Estimated by a model fitted to DFT

crystal & symmetry & system & method & result \\
\hline
Al2O3 & C2/m & interstitial antimony diffusion, θ-phase, charge +3 & ML-estimated r2SCAN & migration barrier 1.4 eV \\
SiC & P63mc & migration of interstitial tin, 4H, charge +1 & ML-estimated r2SCAN & migration energy 3.14 eV \\